* NaLi2CeBi2 in P-3m1: ML-r2SCAN with spin–orbit coupling valence-band spin splitting 0.00 meV
* MgAl2SiO6 in P-1: ML-r2SCAN with spin–orbit coupling valence-band spin splitting 0.00 meV
* Ra2Ca3V4O15 in P21/c: ML-r2SCAN with spin–orbit coupling valence-band spin splitting 0.00 meV
* Ba3Sr3As2P4 in P-62m: ML-r2SCAN with spin–orbit coupling valence-band spin splitting 0.04 meV
* Co3H7KN8O4 in P-1: ML-r2SCAN with spin–orbit coupling valence-band spin splitting 0.00 meV
* Cs2MgSiTe4 in I-42m: ML-r2SCAN with spin–orbit coupling valence-band spin splitting 0.05 meV
* Pb4Th3TiO12 in Cc: ML-r2SCAN with spin–orbit coupling valence-band spin splitting 20.23 meV
* Be3Ga2Se6 in R3: ML-r2SCAN with spin–orbit coupling valence-band spin splitting 4.76 meV
* Cs3Rb6Y2Er4Lu3S18 in Pm: ML-r2SCAN with spin–orbit coupling valence-band spin splitting 0.04 meV
* C16H28Ag2F6As2Pd in P-1: ML-r2SCAN with spin–orbit coupling valence-band spin splitting 0.00 meV
* KInTiO4 in P31c: ML-r2SCAN with spin–orbit coupling valence-band spin splitting 0.00 meV
* LuTaIn2F10 in P21/c: ML-r2SCAN with spin–orbit coupling valence-band spin splitting 0.00 meV
* Rb2ZnSn in Cmcm: ML-r2SCAN with spin–orbit coupling valence-band spin splitting 0.00 meV
* Sc3CuAg2Sb6S15 in P21: ML-r2SCAN with spin–orbit coupling valence-band spin splitting 2.05 meV
* Tl2Cu2VS4 in P212121: ML-r2SCAN with spin–orbit coupling valence-band spin splitting 2.86 meV
* RbAsV2O8 in P-3: ML-r2SCAN with spin–orbit coupling valence-band spin splitting 0.00 meV
* C7H10N2O5 in P21: ML-r2SCAN with spin–orbit coupling valence-band spin splitting 0.01 meV
* C8H6Br2Cu2Se4 in Cmc21: ML-r2SCAN with spin–orbit coupling valence-band spin splitting 8.90 meV
* CaTeO4 (calcium tellurate) in I41/amd: ML-r2SCAN with spin–orbit coupling valence-band spin splitting 0.00 meV
* Be5Te4S in Imm2: ML-r2SCAN with spin–orbit coupling valence-band spin splitting 0.15 meV
* C4H5F2NO2 in P21/c: ML-r2SCAN with spin–orbit coupling valence-band spin splitting 0.00 meV
* Fr2CN2 in Immm: ML-r2SCAN with spin–orbit coupling valence-band spin splitting 0.00 meV
* CsHBr2 in R-3m: ML-r2SCAN with spin–orbit coupling valence-band spin splitting 0.00 meV
* NaCaIn2(PO4)3 in C2/c: ML-r2SCAN with spin–orbit coupling valence-band spin splitting 0.00 meV
* P14B19N in P21: ML-r2SCAN with spin–orbit coupling valence-band spin splitting 0.02 meV
* Tl2(SeH)Cl in P21/m: ML-r2SCAN with spin–orbit coupling valence-band spin splitting 0.00 meV
* CsRbY2Se4 in P-6m2: ML-r2SCAN with spin–orbit coupling valence-band spin splitting 0.03 meV
* Al10H20I8S4 in P-1: ML-r2SCAN with spin–orbit coupling valence-band spin splitting 0.00 meV
* Cs7Rb16Al7AgF45 in P2: ML-r2SCAN with spin–orbit coupling valence-band spin splitting 0.09 meV
* K2NaRhCl6 in P-3m1: ML-r2SCAN with spin–orbit coupling valence-band spin splitting 0.00 meV
* K3Ca2PaS6 in P-4m2: ML-r2SCAN with spin–orbit coupling valence-band spin splitting 0.02 meV
* HfNbO4F in P2221: ML-r2SCAN with spin–orbit coupling valence-band spin splitting 0.11 meV